Machine-learning estimates for materials that may not exist.

ML-r2SCAN predicts that the (101) surface plane of PSe$_{2}$ (C2/m) has a r²SCAN adsorption energy of H of 0.26 eV.

ML-r2SCAN gives the (20$\bar{2}$1) surface plane of ZnBaGe (P$\bar{6}$m2) a work function of 2.92 eV.

ML-r2SCAN with hybrid band edges gives a film of amorphous B$_{0.6}$Al$_{0.4}$O$_{0.91}$N$_{0.39}$ on GaN (remark: a learned potential made the glass; this method failed a lab check) a conduction band offset (B$_{0.6}$Al$_{0.4}$O$_{0.91}$N$_{0.39}$ minus GaN) of 3.53 eV.

ML-HSE06 gives the (001) surface plane of SnAs$_{4}$S$_{7}$ (P2$_{1}$/m) (from the bulk band edges) a valence band maximum below the vacuum level of 5.60 eV.

ML-r2SCAN gives the (201) surface plane of TaRhO$_{4}$ (P$\bar{4}$2$_{1}$m) a valence band maximum below the vacuum level of 5.96 eV.

ML-r2SCAN gives the (001) surface plane of Al$_{2}$AuCuSe$_{4}$ (I$\bar{4}$2m) a surface energy γ of 0.28 J/m².

ML-HSE06 + SOC gives In0.8125Ga0.1875As0.9375P0.0625/In0.1875Ga0.8125Sb on InAs(001) (remark: this method failed a lab check) a barrier height for electrons going from In$_{0.8125}$Ga$_{0.1875}$As$_{0.9375}$P$_{0.0625}$ to In$_{0.1875}$Ga$_{0.8125}$Sb of 0.78 eV.

ML-r2SCAN+rVV10 gives In$_{2}$Rh$_{4}$Ta$_{3}$Sb$_{3}$ (P$\bar{4}$3m) an estimated band-gap energy of 0.82 eV.

ML-r2SCAN+rVV10 predicts that TlNaCl$_{3}$ (R3) has a hole effective mass m$_{h}$* of 4.3 mₑ.

ML-r2SCAN gives GaInPdSr (R3m) a modulus of elasticity in shear of 24.5 GPa.

ML-r2SCAN+rVV10 with HSE06 band edges predicts that interstitial Se in Cu3NbSe4 (P-43m) (in the growth that favours it most) (remark: further charges may be stable) has an E$_{form}$ (E$_{F}$ at midgap) of 1.93 eV.

ML-HSE06 + SOC predicts that InAs0.8125Sb0.1875/In0.8125Al0.1875As0.5625P0.4375 on GaAs(001) (remark: this method failed a lab check) has a barrier height for holes going from InAs$_{0.8125}$Sb$_{0.1875}$ to In$_{0.8125}$Al$_{0.1875}$As$_{0.5625}$P$_{0.4375}$ of 0.70 eV.

ML-r2SCAN+rVV10 predicts that Co(0001) on PdSi(111) (MnP structure) (remark: this method failed a lab check) has a work of separation (WoS) of 3.40 J/m².

ML-r2SCAN+rVV10 with HSE06 band edges predicts that the MgTiO$_{3}$(0001) (ilmenite structure)/Pd(111) interface has a Φ$_{Bn}$ of 2.81 eV.

ML-r2SCAN predicts that Mo2NiRh (Pmmn) has a ΔE$_{f}$ of -0.10 eV per atom.

ML-r2SCAN gives Ce$_{2}$O$_{2}$S (P$\bar{3}$m1) a hole effective mass m$_{h}$* of 23.1 mₑ.

ML-HSE06 + SOC gives InAs0.0625P0.9375/InP on In0.3125Al0.6875Sb(001) (remark: this method failed a lab check) a barrier height for holes going from InAs$_{0.0625}$P$_{0.9375}$ to InP of 0.02 eV.

ML-r2SCAN+rVV10 gives the (021) surface plane of ZrK$_{2}$Se$_{3}$ (Cmc2$_{1}$) a valence band maximum below the vacuum level of 4.47 eV.

ML-r2SCAN+rVV10 predicts that PbAc2Sc2S7 (Cmc21) has a modulus of elasticity in shear of 33.5 GPa.

ML-r2SCAN gives Al and Cu on each other's sites in Cu2Al9 (P21/c) (charge: 0) a swap energy ΔE$_{swap}$ for two nearby atoms of 0.90 eV.

ML-r2SCAN predicts that Ba3Ra3Li12B2N10 (P-1) (remark: without LO-TO splitting) has a maximum zone-center phonon frequency (no LO-TO splitting) of 1293 cm^-1.

ML-r2SCAN predicts that melt-quenched amorphous (SiO$_{2}$)$_{0.583}$(La$_{2}$O$_{3}$)$_{0.19}$(MgO)$_{0.226}$ (remark: a learned potential made the glass) has a ΔE$_{f}$ of -3.23 eV per atom.

ML-HSE06 + SOC predicts that a Ga$_{0.25}$In$_{0.75}$As/Al$_{0.6875}$Ga$_{0.3125}$As$_{0.75}$Sb$_{0.25}$ heterostructure on a (001) InP substrate (remark: this method failed a lab check) has a barrier height for holes going from In$_{0.75}$Ga$_{0.25}$As to Al$_{0.6875}$Ga$_{0.3125}$As$_{0.75}$Sb$_{0.25}$ of 0.08 eV.

ML-r2SCAN with HSE06's shift gives melt-quenched amorphous Ti$_{4}$Te$_{63}$S$_{33}$ (remark: a learned potential made the glass; this method failed a lab check) an estimated E$_{g}$ (Tauc) of 0.60 eV.

ML-r2SCAN+D4 predicts that SnCuTiTeSe$_{2}$ (Cmm2) has a compression modulus of 43.8 GPa.

ML-r2SCAN+D3 predicts that amorphous Si34Se66 (remark: a learned potential made the glass) has a ΔE$_{f}$ of -0.39 eV per atom.

ML-r2SCAN predicts that EuRb$_{3}$Si$_{2}$O$_{7}$ (P31m) has a ΔE$_{f}$ of -2.76 eV per atom.

ML-r2SCAN predicts that the (112) surface plane of MnMgTe$_{2}$ (Pbcm) (from the bulk band edges) has a valence band maximum below the vacuum level of 5.36 eV.

ML-r2SCAN predicts that the (010) surface plane of Pr$_{2}$LiNaSe$_{4}$ (Pbcn) (remark: 4f levels left out) has a valence band maximum below the vacuum level of 5.24 eV.

ML-r2SCAN gives AlCo$_{9}$Fe$_{5}$Si$_{5}$ (P2$_{1}$) a ΔE$_{f}$ of -0.40 eV per atom.

ML-r2SCAN+rVV10 predicts that Ir(001) on BaO(001) (rock salt structure) (remark: this method failed a lab check) has a work of separation (WoS) of 1.41 J/m².

ML-r2SCAN predicts that YSnGeSi6O (R-3m) has a compression modulus of 89 GPa.